Machine-learning estimates, not calculations

surrogate r²SCAN+rVV10 gives Pnna BiNbO4(010) on P-3m1 Er2O2Se(01-11) an interfacial work of separation of 0.43 J m-2.